A fitted model's guesses for materials that may not exist

Zr on InP(001) was studied in ML-r2SCAN meta-GGA, where its interfacial energy per unit area (γ_int) equals -2.19 J/m².

LaTeF in P4/nmm, no. 129 was studied in ML-r2SCAN meta-GGA (remark: without LO-TO splitting), where its maximum zone-center phonon frequency (no LO-TO splitting) equals 264 cm-1.

Within ML-r2SCAN with hybrid band edges, the a-Ti0.8Hf0.2O2/Ge interface (remark: a learned potential made the glass; this method failed a lab check) is found to have a conduction band lineup (insulator measured from the semiconductor) of 1.26 eV.

BaSrAuInSi2 in Fmmm, no. 69 was studied in ML-r2SCAN meta-GGA, where its bulk elastic modulus equals 54 GPa.

Within ML-r2SCAN meta-GGA, a (11-20)-oriented surface of MgZn4Se5 in P3m1, no. 156 (from the bulk band edges) is found to have a valence band maximum below the vacuum level of 5.92 eV.

Within ML-r2SCAN+rVV10, a (001)-oriented surface of Ge3Pd2Ga9 in Immm, no. 71 is found to have a work function of 4.54 eV.

Na4GaSbTe2O12 in P1, no. 1 was studied in ML-r2SCAN meta-GGA, where its predicted E_g equals 2.25 eV.

ZrRhGa2 in Cmcm, no. 63 was studied in ML-r2SCAN meta-GGA, where its bulk elastic modulus equals 150 GPa.